1. As(01-12)–single-layer Bi2Te3 interface: ML-r2SCAN+rVV10 unrelaxed work of separation W_sep 0.3 J m-2
2. Y(0001)–single-layer PtS2 interface: ML-r2SCAN+rVV10 unrelaxed work of separation W_sep 4.6 J m-2
3. Au(100)–single-layer PtS2 interface: ML-r2SCAN+rVV10 unrelaxed work of separation W_sep 0.9 J m-2
4. monolayer α-In2Se3 (tetrahedral In down) on TaS2: ML-r2SCAN+rVV10 unrelaxed work of separation W_sep 0.3 J m-2
5. HfTe2–single-layer SnS interface: ML-r2SCAN+rVV10 unrelaxed work of separation W_sep 0.3 J m-2
6. monolayer Bi2Se3 on Cu(100): ML-r2SCAN+rVV10 unrelaxed work of separation W_sep 1.5 J m-2
7. Ru(10-11)–single-layer PtS2 interface: ML-r2SCAN+rVV10 unrelaxed work of separation W_sep 2.5 J m-2
8. Ru(11-20)–single-layer α-In2Se3 (octahedral In down) interface: ML-r2SCAN+rVV10 unrelaxed work of separation W_sep 4.7 J m-2
9. IrTe2–single-layer HfS2 interface: ML-r2SCAN+rVV10 unrelaxed work of separation W_sep 0.3 J m-2
10. monolayer ZrSe2 on PdTe2: ML-r2SCAN+rVV10 unrelaxed work of separation W_sep 0.3 J m-2
11. Rh(100)–single-layer Bi2Te3 interface: ML-r2SCAN+rVV10 unrelaxed work of separation W_sep 3.1 J m-2
12. monolayer WSSe (Se side down) on TiS2: ML-r2SCAN+rVV10 unrelaxed work of separation W_sep 0.3 J m-2
13. monolayer antimonene on Ag(110): ML-r2SCAN+rVV10 unrelaxed work of separation W_sep 0.9 J m-2
14. Pd(111)–single-layer h-BN interface: ML-r2SCAN+rVV10 unrelaxed work of separation W_sep 0.5 J m-2
15. Cd(0001)–single-layer PtS2 interface: ML-r2SCAN+rVV10 unrelaxed work of separation W_sep 0.6 J m-2
16. Nb2CS2–single-layer SnSe interface: ML-r2SCAN+rVV10 unrelaxed work of separation W_sep 0.4 J m-2
17. monolayer ZrSe2 on Ta(111): ML-r2SCAN+rVV10 unrelaxed work of separation W_sep 2.2 J m-2
18. CoSi2(110)–single-layer MoSSe (S side down) interface: ML-r2SCAN+rVV10 unrelaxed work of separation W_sep 0.8 J m-2
19. Pd(100)–single-layer HfSe2 interface: ML-r2SCAN+rVV10 unrelaxed work of separation W_sep 1.4 J m-2
20. Cd(10-10)–single-layer BiOI interface: ML-r2SCAN+rVV10 unrelaxed work of separation W_sep 0.3 J m-2
21. 1T-TaS2–single-layer MoTe2 interface: ML-r2SCAN+rVV10 unrelaxed work of separation W_sep 0.3 J m-2
22. PdTe2–single-layer ZrS2 interface: ML-r2SCAN+rVV10 unrelaxed work of separation W_sep 0.3 J m-2
23. ZrSiS–single-layer Bi2Se3 interface: ML-r2SCAN+rVV10 unrelaxed work of separation W_sep 0.3 J m-2
24. Nb(110)–single-layer ZrSe2 interface: ML-r2SCAN+rVV10 unrelaxed work of separation W_sep 2.2 J m-2